# Neural-network predictions for materials that may not exist (not simulated directly)

Within ML-r2SCAN meta-GGA, W₄N₃ (No. 139) is found to have an ε2 at 5 eV excluding the intraband (Drude) term of 12.6.
Ga₂RuZn₃ (No. 71) was studied in ML-r2SCAN meta-GGA, where its solar absorptance at zero transmittance equals 47.5 %.
Within ML-HSE06 with spin–orbit coupling, Ga₀.₄₃₇₅In₀.₅₆₂₅P/In₀.₂₅Al₀.₅₆₂₅Ga₀.₁₈₇₅As grown on InP(110) is found to have a predicted energy gap of In₀.₅₆₂₅Ga₀.₄₃₇₅P of 1.19 eV.
Rh₂CaO₄ (No. 227) was studied in ML-r2SCAN shifted to the HSE06 gap, where its constringence equals 14.5.